At the ML-r2SCAN+rVV10 with HSE06 band edges level, a tetragonal CoGa₃ (100) contact on cubic BAs (110) (remark: this method failed a lab check) shows an electron barrier of 1.46 eV.